TlMnSnCl6 [P312]
functional: ML-r²SCAN+U+rVV10
hole eff. mass (ab plane): 3.1 m_e

Pb4GaNb3O13 [R3m]
functional: ML-DFT-r2SCAN
hole eff. mass (ab plane): 1.7 m_e

ZrHTeI [R3m]
functional: ML-r²SCAN+rVV10
hole eff. mass (ab plane): 0.6 m_e

PaFe₂EuO₈ [R3m]
functional: ML-r²SCAN+U
hole eff. mass (ab plane): 4 m_e

Zn₃SeO₆ [R3̄]
functional: ML-DFT-r2SCAN
hole eff. mass (ab plane): 2.7 m_e

AlCo₂Ta₂Sb [I4̄2d]
functional: ML-DFT-r2SCAN
hole eff. mass (ab plane): 0.7 m_e

K2CaP4O12 [I-4]
functional: ML-DFT-r2SCAN
hole eff. mass (ab plane): 18 m_e

Be₄CsAs₃ [P4/mmm]
functional: ML-DFT-r2SCAN
hole eff. mass (ab plane): 0.31 m_e

MgCdSe2 [P3m1]
functional: ML-DFT-r2SCAN
hole eff. mass (ab plane): 1.0 m_e

Co₂ZrMgSb₂ [I4̄2d]
functional: ML-DFT-r2SCAN
hole eff. mass (ab plane): 1.0 m_e

ReZn₃Ce₃I₂₁ [R32]
functional: ML-r²SCAN+rVV10
hole eff. mass (ab plane): 11 m_e

Sn₈Ba₁₃Ge₆P₂₂ [I4̄2m]
functional: ML-r²SCAN+rVV10
hole eff. mass (ab plane): 2.7 m_e